Surrogate-model predictions

surrogate r²SCAN+rVV10 run on TaNi3(001) (Pmmn)/CdSe(10-10) (P63mc) interface (remark: this method failed a lab check: work of separation) finished: work of separation = 1.79 J/m²